Neural-network predictions (not first-principles results):

formula  theory  remark  result
amorphous Mg55Ta45 oxynitride with 10% N  ML-r2SCAN  a learned potential made the glass  predicted gap with tail states 3.4 eV
amorphous Al54Si46 oxynitride with 38% N  ML-r2SCAN  a learned potential made the glass  predicted gap with tail states 3.4 eV
a-Ge10Sb18Te72  ML-r²SCAN+D3  a learned potential made the glass  predicted gap without tail states 0.9 eV
amorphous S19Se81  ML-r²SCAN+D3  a learned potential made the glass  predicted gap without tail states 1.7 eV
a-Sc0.37Si0.3Al0.27Sr0.06O1.62  ML-r2SCAN  a learned potential made the glass  predicted gap with tail states 4.3 eV
amorphous Si68Sc20Ta7Ti5 oxynitride with 37% N  ML-r2SCAN  a learned potential made the glass  predicted gap with tail states 2.5 eV
amorphous Ta51Si49 oxynitride with 7% N  ML-r2SCAN  a learned potential made the glass  predicted gap with tail states 3.2 eV
a-Ga8P12Te80  ML-HSE06  a learned potential made the glass  predicted gap without tail states 1.2 eV
amorphous Te16Sb9Si5S70  ML-r²SCAN+D3  a learned potential made the glass  predicted gap without tail states 1.5 eV
a-Si0.51Al0.27La0.22OxNy (N/(N+O) = 0.39)  ML-HSE06  a learned potential made the glass  predicted gap with tail states 4.2 eV
a-Sr0.6Si0.34Sc0.06O1.37  ML-HSE06  a learned potential made the glass  predicted gap with tail states 5.0 eV
amorphous S89Al11 oxide  ML-HSE06  a learned potential made the glass  predicted gap with tail states 5.5 eV
amorphous Al38Ti33Si29 oxide  ML-r2SCAN  a learned potential made the glass  predicted gap with tail states 3.1 eV
a-As35Se8Te57  ML-HSE06  a learned potential made the glass  predicted gap without tail states 1.4 eV
a-Si0.7Ta0.22Al0.08O2.07  ML-HSE06  a learned potential made the glass  predicted gap with tail states 5.1 eV
a-As32Ge7S4Se57  ML-HSE06  a learned potential made the glass  predicted gap without tail states 2.3 eV